Learned estimates of DFT results for real and hypothetical materials (not first-principles results).

According to ML-r2SCAN meta-GGA, Y<sub>5</sub>Pt<sub>2</sub>Au intermetallic [I4/mcm] has a K<sub>0</sub> of 77 GPa.

According to ML-HSE06+SOC, the GaSb/Si<sub>1−x</sub>Ge<sub>x</sub> (x = 0.5) interface, pseudomorphic on GaAs(110) (remark: this method failed a lab check) has a valence band lineup (GaSb measured from Si<sub>0.5</sub>Ge<sub>0.5</sub>) of 0.90 eV.

At the ML-GGA-PBEsol level, GdTl<sub>3</sub> intermetallic [Pm-3m] shows an electrical resistivity at 300 K of 20.7 μΩ·cm.

According to ML-r2SCAN meta-GGA, ZrO<sub>2</sub> with a largely disordered Ca<sub>3</sub>Pt metal gate (remark: a learned potential made the glass; this method failed a lab check) has an EWF of 3.50 eV.

According to ML-r2SCAN+rVV10, amorphous germanium-antimony-selenium-sulfur (27 at.% Ge, 11 at.% Sb, 32 at.% Se and 30 at.% S) (remark: a learned potential made the glass) has a Young's modulus E of 19.2 GPa.

According to ML-r2SCAN meta-GGA, SrMg2(PO4)2 [R-3] (remark: without LO-TO splitting) has an ω<sub>max</sub>(Γ) of 1126 cm^-1.

At the ML-r2SCAN meta-GGA level, the (001) surface of molybdenum zinc indium nitride (Mo<sub>4</sub>ZnInN<sub>2</sub>) [P2/m] shows a work function of 4.28 eV.

According to ML-r2SCAN+rVV10, the (001) surface of Er(SeH)<sub>2</sub>Cl [P2<sub>1</sub>/m] (from the bulk band edges) (remark: 4f levels left out) has an E<sub>vac</sub> − E<sub>VBM</sub> of 5.96 eV.

At the ML-r2SCAN+rVV10 level, HfIr<sub>3</sub> (110) (Pm-3m) covered by Sc<sub>2</sub>C (01-11) (P-3m1) (remark: this method failed a lab check) shows a work of separation W<sub>sep</sub> of 4.33 J/m².

At the ML-r2SCAN+U level, a (001)-oriented surface of Ca₂CuTeO₆ [C2/m] (from the bulk band edges) shows an E<sub>vac</sub> − E<sub>VBM</sub> of 4.78 eV.

According to ML-r2SCAN+rVV10, Ti<sub>4</sub>O<sub>5</sub> (100) (I4/m) covered by CaF<sub>2</sub> (110) (Fm-3m) (remark: this method failed a lab check) has a work of separation W<sub>sep</sub> of 1.17 J/m².

According to ML-HSE06+SOC, GaP/In0.1875Al0.5625Ga0.25As on GaAs(001) (remark: this method failed a lab check) has a conduction band lineup (In<sub>0.1875</sub>Al<sub>0.5625</sub>Ga<sub>0.25</sub>As measured from GaP) of 0.27 eV.